Properties predicted by machine learning for possibly hypothetical materials

We ran ML-r2SCAN on a learned potential's paths on Li migration by the interstitial mechanism in Li3Al2 in P4132 (path: the easiest) and found that its migration energy ΔEm is 0.09 eV.